Within ML-r2SCAN, hexagonal LaSc<sub>2</sub>Mg<sub>6</sub> (space group P6/mmm) is found to have an interband ε2 (1.5 eV) of 25.
Cu6CdNiO8 (space group P4/mmm) (at 300 K) was studied in ML-r2SCAN, where its isochoric heat capacity equals 3.1 MJ/(m³ K).